These notes report only estimates from a machine-learned model of what the named methods would give, not calculations or measurements. Some random noise has been added.

The ML-estimated DFT-r2SCAN segregation energy per atom (most stable interface position minus a position inside the semiconductor) for the a-Sc0.9Si0.1O1.55/Ge (100) heterointerface hosting a single C atom replacing Ge (remark: an idealized interface; a learned potential made the glass) is -1.0 eV.
At the ML-estimated DFT-r2SCAN level, the segregation energy per dopant atom for an extra Pt atom between lattice sites at the junction of a-Y2O3 and Si (100) (remark: an idealized interface; a learned potential made the glass) is -0.9 eV.
ML-estimated DFT-r2SCAN puts the dopant segregation energy (positive if the dopant prefers the semiconductor interior to every interface site) for one Mo atom in an interstitial position where Na meets SiGe (110) (remark: an idealized interface) at about -1.32 eV.
The ML-estimated DFT-r2SCAN number for the segregation energy (best interface site versus semiconductor bulk, negative values favour pile-up) of a single B interstitial at the interface between ScPt3 and Ge (100) (remark: an idealized interface) is about -3.8 eV.
Density functional theory with ML-estimated DFT-r2SCAN puts the segregation energy (minimum dopant energy over interface sites minus its energy within the semiconductor) for a single Zr interstitial where Nb3Pt (relaxed from COD 1538015) meets Si (100) (remark: an idealized interface) at -2.94 eV.
We report the ML-estimated DFT-r2SCAN segregation energy (final minus initial energy as the dopant leaves the semiconductor interior for the best interface site) for an interface between Li and Si (100) containing Co at an interstitial site (remark: an idealized interface) as about -1.0 eV.
For one Cr atom in an interstitial position at an interface site in the ZrAg/Si (100) stack (remark: an idealized interface), we find the ML-estimated DFT-r2SCAN segregation energy per atom (most stable interface position minus a position inside the semiconductor) to be -3.24 eV.
The ML-estimated DFT-r2SCAN functional places the dopant segregation energy (best interface site relative to the semiconductor interior, negative if the interface is preferred) for the TaNi2 (relaxed from COD 1522278)/Si (111) heterointerface hosting Ga occupying one Si site (remark: an idealized interface) at -1.06 eV.
Estimated segregation energy (energy change on moving the dopant from inside the semiconductor to its most stable interface site) for one F atom in an interstitial position at an interface site in the Er (hcp)/SiGe (100) stack (remark: an idealized interface) (ML-estimated DFT-r2SCAN): about -4.26 eV.
